Surrogate-model predictions

Calculations on In on Zr's site next to interstitial F in monoclinic ZrO2 with ML-estimated HSE06 (remark: shallow levels aren't counted) yield a 0/-2 level relative to the VBM of 1.69 eV.